A fitted model's guesses for known or invented materials (not first-principles results)

With ML-r2SCAN, we obtain for monoclinic SrBe2P2O8 (P2_1/c, No. 14) a conduction-band effective mass of 0.54 mₑ.
With ML-r²SCAN+rVV10, we obtain for FrCsPdCl6 (P3) a conduction-band effective mass of 6.4 mₑ.
Calculations on trigonal Bi4La2O9 (P-3c1, No. 165) with ML-r2SCAN yield a conduction-band effective mass of 0.91 mₑ.
With ML-r²SCAN+U, we obtain for trigonal OsCoPbO6 (P312, No. 149) a conduction-band effective mass of 1.45 mₑ.
With ML-r²SCAN+rVV10, we obtain for monoclinic YLa3Se6 (P2_1/c, No. 14) a conduction-band effective mass of 1.21 mₑ.
Calculations on HfGeO4 (P-4m2) with ML-r²SCAN+U yield a conduction-band effective mass of 0.48 mₑ.
With ML-r²SCAN+rVV10, we obtain for tetragonal Bi2Al2TaSbSe8 (P4/nnc, No. 126) a conduction-band effective mass of 0.49 mₑ.
With ML-r2SCAN, we obtain for cubic SnZnCa2F10 (Fd-3m, No. 227) a conduction-band effective mass of 0.68 mₑ.
Calculations on orthorhombic PuCs2I5Cl (Amm2, No. 38) with ML-r²SCAN+rVV10 yield a conduction-band effective mass of 10.9 mₑ.
Calculations on cubic NbYBa2S6 (Fm-3m, No. 225) with ML-r2SCAN yield a conduction-band effective mass of 0.29 mₑ.
With ML-r²SCAN+rVV10, we obtain for triclinic C12H12Br6N6Mo (P-1, No. 2) a conduction-band effective mass of 8.1 mₑ.
With ML-HSE06 with spin–orbit coupling, we obtain for monoclinic Cd3ZnSe4 (Cm, No. 8) a conduction-band effective mass of 0.126 mₑ.
Calculations on orthorhombic AlRbGeO4 (Pna2_1, No. 33) with ML-r2SCAN yield a conduction-band effective mass of 0.45 mₑ.
Calculations on monoclinic H30C31N2O10 (P2_1, No. 4) with ML-HSE06 with spin-orbit coupling where it matters, over all directions yield a conduction-band effective mass of 11.5 mₑ.
With ML-r²SCAN+rVV10, we obtain for orthorhombic InSb3S6 (Pmmm, No. 47) a conduction-band effective mass of 0.39 mₑ.
With ML-HSE06 with spin-orbit coupling where it matters, over all directions, we obtain for orthorhombic WHoB4 (Pbam, No. 55) a conduction-band effective mass of 0.40 mₑ.
With ML-r2SCAN, we obtain for rhombohedral Co2Ti2GeTe (R3m, No. 160) a conduction-band effective mass of 2.29 mₑ.
Calculations on V4Rh5Sb5 (I-4) with ML-r2SCAN yield a conduction-band effective mass of 1.19 mₑ.
With ML-r2SCAN, we obtain for monoclinic TaRhSr4O8 (P2_1, No. 4) a conduction-band effective mass of 0.94 mₑ.
With ML-r²SCAN+rVV10, we obtain for tetragonal C16H18Cu4Cl4N6 (P4_122, No. 91) a conduction-band effective mass of 6.0 mₑ.
With ML-r2SCAN, we obtain for trigonal BiCo4Lu3K6O15 (P-3m1, No. 164) a conduction-band effective mass of 10.3 mₑ.
With ML-r2SCAN, we obtain for orthorhombic CdSeO3 (Pnma, No. 62) a conduction-band effective mass of 0.88 mₑ.
With ML-r²SCAN+rVV10, we obtain for monoclinic SbOH3F6 (C2/c, No. 15) a conduction-band effective mass of 0.79 mₑ.
Calculations on monoclinic CsInS2O8 (C2/m, No. 12) with ML-r2SCAN yield a conduction-band effective mass of 0.72 mₑ.